Task: estimate the ML-r²SCAN+U result for a (10-1) slab of Co2Pa4O11 (space group C2/c).
Answer: ionization potential 3.82 eV

Task: estimate the ML-DFT (r2SCAN) result for the (10-10) surface of NiO (space group P63mc).
Answer: ionization potential 4.92 eV

Q: What does ML-r²SCAN+rVV10 give for a (10-2) slab of K2SeBr6 (space group P2_1/c)?
A: The ionization potential is 6.55 eV.

Q: What does ML-r²SCAN+rVV10 give for the (100) surface of MgAl4SiAs6 (space group I-42d)?
A: The ionization potential is 5.39 eV.

Task: estimate the ML-DFT (r2SCAN) result for the (13-1) surface of Ca3MgTe5Se (space group C2).
Answer: ionization potential 4.87 eV

Q: What does ML-DFT (r2SCAN) give for a (0001) slab of Ca5Cd3O8 (space group R-3m)?
A: The ionization potential is 5.10 eV.

Task: estimate the ML-DFT (r2SCAN) result for a (001) slab of Cu2GaBSe4 (space group Pmn2_1).
Answer: ionization potential 4.88 eV

Q: What does ML-DFT (r2SCAN) give for a (10-10) slab of Ag2TiO3 (space group P6_3cm)?
A: The ionization potential is 5.66 eV.

Task: estimate the ML-DFT (r2SCAN) result for the (010) surface of Zr4O7(O2) (space group P1).
Answer: ionization potential 6.36 eV

Task: estimate the ML-r²SCAN+U result for a (010) slab of GdBiMg2O8 (space group Imm2).
Answer: ionization potential 6.37 eV

Task: estimate the ML-DFT (r2SCAN) result for the (20-1) surface of Rb3GdTl2O6 (space group P21/m).
Answer: ionization potential 3.65 eV

Task: estimate the ML-DFT (r2SCAN) result for the (110) surface of KGeOF (space group Pna21).
Answer: ionization potential 3.99 eV

Task: estimate the ML-DFT (r2SCAN) result for a (101) slab of HfMoO5 (space group P4/nmm).
Answer: ionization potential 7.96 eV

Q: What does ML-r²SCAN+rVV10 give for a (20-1) slab of La2SnO5 (space group C2/c)?
A: The ionization potential is 5.87 eV.

Q: What does ML-DFT (r2SCAN) give for the (11-20) surface of InGeCN (space group R3m)?
A: The ionization potential is 5.00 eV.

Q: What does ML-r²SCAN+rVV10 give for the (211) surface of BeS (space group P42/mnm)?
A: The ionization potential is 6.77 eV.

Q: What does ML-DFT (r2SCAN) give for a (31-2) slab of Y4N2Se2O (space group C2/m)?
A: The ionization potential is 4.39 eV.

Q: What does ML-DFT (r2SCAN) give for a (101) slab of Mg2ZnGe2O7 (space group P-42_1m)?
A: The ionization potential is 6.84 eV.

Q: What does ML-DFT (r2SCAN) give for a (100) slab of ordered Ba0.4Ca0.6F2 (space group P1)?
A: The ionization potential is 7.55 eV.

Q: What does ML-DFT (r2SCAN) give for the (011) surface of Rb2Ni3Se4 (space group Fddd)?
A: The ionization potential is 3.57 eV.

Q: What does ML-r²SCAN+U give for a (221) slab of DyFeO3 (space group Pm-3m) (remark: 4f levels left out)?
A: The ionization potential is 5.87 eV.

Task: estimate the ML-DFT (r2SCAN) result for a (111) slab of Tl2SCl4 (space group P4/mmm).
Answer: ionization potential 6.17 eV

Q: What does ML-DFT (r2SCAN) give for a (0001) slab of RbCrO2 (space group P6_3/mmc)?
A: The ionization potential is 1.62 eV.

Task: estimate the ML-DFT (r2SCAN) result for a (010) slab of CsMnCl3·2H2O (space group Pcca).
Answer: ionization potential 5.55 eV

Q: What does ML-DFT (r2SCAN) give for a (10-11) slab of Ca8ZnN6 (space group P6_3/mcm)?
A: The ionization potential is 2.46 eV.

Q: What does ML-DFT (r2SCAN) give for a (010) slab of ZnGaHfN3 (space group Cc)?
A: The ionization potential is 4.77 eV.

Q: What does ML-r²SCAN+rVV10 give for a (21-30) slab of AuIrS2 (space group P6_3/mmc)?
A: The ionization potential is 5.56 eV.

Q: What does ML-r²SCAN+rVV10 give for a (0001) slab of ordered N2Te1.5S1.5 (space group P-62c)?
A: The ionization potential is 5.28 eV.

Q: What does ML-DFT (r2SCAN) give for the (10-10) surface of LiY3SiS7 (space group P63)?
A: The ionization potential is 5.71 eV.

Task: estimate the ML-DFT (r2SCAN) result for the (001) surface of GeO2 (space group P21/c).
Answer: ionization potential 8.03 eV

Task: estimate the ML-DFT (r2SCAN) result for the (001) surface of ScVO4 (space group I41/a).
Answer: ionization potential 8.08 eV

Q: What does ML-DFT (r2SCAN) give for the (100) surface of Li2VSiO5 (space group P4/nmm)?
A: The ionization potential is 4.58 eV.